Machine-learning estimates, not calculations

| Formula | Method | Remark | Work of separation [J/m²] |
|---|---|---|---|
| cubic ZrRu(110) covered by fcc Cu(111) | estimated r²SCAN+rVV10 | - | 3.67 |
| cubic AlAs(110) covered by TiSi₂(111) [Fddd] | estimated r²SCAN+rVV10 | this method failed a lab check: work of separation | 1.14 |